Approximate values from a learned model for real and hypothetical materials (not first-principles results)

formula; space group; theory; direction-averaged surface stress (tensile positive) [N/m]
(011)-oriented TaHf4C5 surface; Immm; ML-r2SCAN; -0.06